Properties predicted by machine learning for known or invented materials (not simulated directly).

Compound  Space group  Case  Functional  Remark  Result
YScO2Se  P21/m  O on Se's site  ML-r²SCAN with HSE06 band edges  further charges may be stable  (0/−) CTL above the VBM 2.97 eV
amorphous Mg30Al27Si28Zr15 oxynitride with 50% N  -  -  ML-r²SCAN with HSE06's shift  a learned potential made the glass; this method failed a lab check  estimated Tauc band gap 3.90 eV
film of cubic GeTe(100) on TaON(100)  -  -  ML-r²SCAN+rVV10  this method failed a lab check  work of separation (WoS) 0.68 J m-2
K3Sb(0001) with a Mg2Ge(110) overlayer  -  -  ML-r²SCAN+rVV10 with HSE06 band edges  -  valence band offset ΔEv (positive if lower in K3Sb) 0.51 eV
LiCrAs2O7  C2  (10-1) surface  ML-r²SCAN+U  -  surface formation energy 0.92 J m-2
Hf2Ra3O7  No. 139  (112) surface, from the bulk band edges  ML-DFT-HSE06  -  ionization potential 4.86 eV
bilayer AuSe  -  -  ML-r²SCAN+rVV10  this method failed a lab check  reversible work of separation per unit interface area 0.400 J m-2
MnZrTiO6  P-31c  -  ML-r²SCAN+U  -  me* 3.0 mₑ
Co2La6N  No. 2  (010) surface  ML-DFT-r2SCAN  -  surface formation energy 0.63 J m-2
ScCuAg  I4mm  -  ML-DFT-r2SCAN  -  plasma energy ħω_p 4.49 eV
GaAlS3  Pnma  (211) surface, from the bulk band edges  ML-r²SCAN+rVV10  -  ionization potential 7.01 eV
Si21.2W11.9O44.9N22.1 glass  -  -  ML-DFT-r2SCAN  a learned potential made the glass  static relative permittivity εr 8.1
CuBS2(101) with a BaB2Se6(001) overlayer  -  -  ML-r²SCAN+rVV10 with HSE06 band edges  -  valence band offset ΔEv (positive if lower in CuBS2) -0.67 eV
NbZrYO6  No. 164  -  ML-r²SCAN+U and HSE06  -  static dielectric constant 30.9
ordered In0.5Ga0.5N  No. 33  Ga self-interstitial  ML-DFT-HSE06  further charges may be stable  (+/0) CTL above the VBM 1.79 eV
CaNiC2O6  No. 148  -  ML-r²SCAN+U  without LO-TO splitting  ω_max(Γ) 1419 cm^-1
La5As2  No. 15  (010) surface  ML-DFT-r2SCAN  -  work function Φ 2.73 eV
BaHfS3  Pnma  neutral S vacancy, S-rich  ML-r²SCAN+rVV10  -  ΔEf 3.73 eV
Li2O  Fm-3m  Cu on Li's site  ML-DFT-HSE06  further charges may be stable  (+/0) CTL above the VBM 1.69 eV
Zr21.3Lu6.2Hf3.8Ti3.1O65.6 glass  -  -  ML-r²SCAN+rVV10  a learned potential made the glass  energy of formation from the elements -3.68 eV atom⁻¹
film of a-Si0.9Mg0.1O1.9 on Ge  -  -  ML-r²SCAN with hybrid band edges  a learned potential made the glass; this method failed a lab check  conduction band offset ΔEc (positive if lower in Ge) 4.27 eV
Ag3CsSe2  No. 12  (401) surface  ML-DFT-r2SCAN  -  ionization potential 4.26 eV
a-SiO2/a-HfO2 (oxide layer: 50% Gd + 50% Yb)  -  -  ML-DFT-r2SCAN  a learned potential made the glass; this method failed a lab check; the HfO2 is largely crystalline  Vt shift -0.374 V
scheelite-type W2ErNaO8  No. 82  -  ML-r²SCANh  -  high-frequency dielectric constant 3.68
Be3N2  Ia-3  -  ML-DFT-r2SCAN  -  bulk elastic modulus 223 GPa
amorphous Hf48Ta36Al16 oxide  -  -  ML-DFT-r2SCAN  a learned potential made the glass  static relative permittivity εr 17.0
phosphorus-tellurium glass (21 at.% P and 79 at.% Te)  -  -  ML-r²SCAN with HSE06's shift  a learned potential made the glass; this method failed a lab check  estimated Tauc band gap 0.53 eV
GeRuSbO6  No. 102  T = 300 K  ML-DFT-r2SCAN  -  lattice thermal conductivity κ_pure of isotopically pure material 33 W/m·K
Sn2AgCd4Mg5P17  No. 1  -  ML-r²SCAN+rVV10  -  me* 0.49 mₑ
SnCuHo3S7  No. 173  -  ML-DFT-r2SCAN  -  average linear thermal expansion coefficient at room temperature 11.6 ×10⁻⁶ K⁻¹
In0.125Al0.125Ga0.75As/Si0.5Ge0.5 on GaAs(001)  -  -  ML-HSE06 with spin–orbit coupling  this method failed a lab check  valence band offset ΔEv (positive if lower in Si0.5Ge0.5) -0.22 eV
CoNiGa5  P4/mmm  neutral Ga vacancy, Ga-rich  ML-DFT-r2SCAN  -  ΔEf 0.49 eV